Properties predicted by machine learning (not first-principles results)

Calculations on HfMgAu2 (No. 59) with ML-r²SCAN yield a cohesive energy with spin-orbit coupling of 4.34 eV/atom.
Calculations on C4H7Br3O2 (No. 14) with ML-r2SCAN+rVV10 shifted to the HSE06 gap yield a birefringence at long wavelengths of 0.118.
Calculations on K2CdSnTeSeS2 (Cc) with ML-r²SCAN yield a volume of 30.6 Å³ per atom.
With ML-HSE, we obtain for TiMn2O6 (No. 136) a net magnetic moment of 0.000 μB per atom.
Calculations on Ce8InBi3Sb2As4 (No. 1) with ML-r2SCAN+rVV10 yield a cohesive energy with spin-orbit coupling of 4.58 eV/atom.
Calculations on BaMn(PO4)2 (No. 148) with ML-r2SCAN+U yield a distance to the next conduction band of its spin of 0.02 eV.
Calculations on MnPuI6 (P-31m) with ML-r2SCAN+U+rVV10 yield a distance to the next valence band of its spin of 0.026 eV.
Calculations on Nb4GaGeC2 (No. 187) with ML-r²SCAN yield a Poisson ratio of 0.278.
Calculations on Ti3Rh5 (No. 72) with ML-r²SCAN yield a states at Fermi level with spin-orbit coupling of 0.538 per eV per atom.
With ML-r²SCAN, we obtain for La3ONS2 (C2/m) a r2SCAN gap without the coupling of 2.21 eV.
With ML-r²SCAN, we obtain for Sc8ZrPd2 (C2/m) (remark: probably metallic, and in good metals electrons carry most of the heat) a minimum lattice thermal conductivity of 0.698 W/(m K).
Calculations on Cr2Fe3Cu6Ni5Au8 (No. 134) with ML-r²SCAN yield a states at Fermi level of 0.477 per eV per atom.
With ML-r2SCAN+U, we obtain for Li6Np3In3Mo2Br30 (No. 3) a distance to the next valence band of its spin of 0.026 eV.
Calculations on RbBaVS4 (No. 62) with ML-r2SCAN+rVV10 and r2SCAN yield an electron polaron mass of 4.6 m_e.
With ML-r²SCAN, we obtain for Sr2PtCo3Ge4 (No. 115) a reflectance (450 nm) of 43.1 %.
With ML-r2SCAN+U, we obtain for Fe2AlCrO6 (No. 146) a largest spin moment within a sphere of 3.96 μB.